Predictions of a model fitted to DFT for possibly hypothetical materials.

Ac₂Co₂SnGeC (space group P3m1) was studied in ML-DFT-r2SCAN, where its interband ε2 at 0.75 eV equals 27.0.
Sc₆Fe₅ (space group P4/mmm) was studied in ML-DFT-r2SCAN, where its unscreened plasma energy (minimum over polarisation directions) equals 2.61 eV.
Within ML-DFT-r2SCAN, Zr4Ga3Sn6Au6 (space group P4/mbm) is found to have an interband ε2 at 0.75 eV of 52.
Ga₅Mo (space group Cmmm) was studied in ML-DFT-r2SCAN, where its bulk modulus equals 101 GPa.